periclase (MgO), (110)-oriented surface, from the bulk band edges
functional: ML-DFT (r2SCAN)
valence band maximum below the vacuum level: 5.63 eV

orthorhombic ZnNbF6 (Cmmm)
functional: ML-DFT (r2SCAN)
electron band mass: 14.5 m_e

tetragonal RbSr2LaTe4Au2 (P4/mmm)
functional: ML-r2SCAN+rVV10
electron band mass: 0.39 m_e

a-P0.59Si0.41O1.756N0.36
functional: ML-DFT (r2SCAN)
remark: a learned potential made the glass
static relative permittivity: 4.75

interface between Sn(100) and diamond-structured C(111)
functional: ML-r2SCAN+rVV10
remark: this method failed a lab check
interface separation energy: 0.54 J/m2

a-Ti11Ge11Se78
functional: ML-DFT (r2SCAN)
remark: a learned potential made the glass
static relative permittivity: 9.9

trigonal Na3Y4AgSe6S2 (P3m1), (11-20)-oriented surface
functional: ML-r2SCAN+rVV10
valence band maximum below the vacuum level: 5.00 eV

Sr0.5Ca0.5TiO3/BiGa0.5Y0.5O3 on NdScO3(001)
functional: an ML model of a dielectric-dependent hybrid + spin-orbit coupling
remark: this method failed a lab check
valence band lineup (Sr0.5Ca0.5TiO3 measured from BiGa0.5Y0.5O3): -0.66 eV

tetragonal Ho2Zr2Ti2Ir3Au (I-4m2)
functional: ML-DFT (r2SCAN)
ωp: 2.86 eV

amorphous 78.1HfO2·15TiO2·7La2O3
functional: ML-r2SCAN+rVV10
remark: a learned potential made the glass
mass density: 8.32 g cm⁻³

Pt7SnGe2 (I4/mmm)
functional: ML-r2SCAN, quasi-harmonic to first order
mean linear thermal expansion coefficient at 300 K from r2SCAN: 10.0 ppm/°C

rhombohedral NaBa3NbO6 (R-3c), at 300 kelvin
functional: ML-DFT (r2SCAN)
κ_lat without phonon-isotope scattering: 3.2 W/(m·K)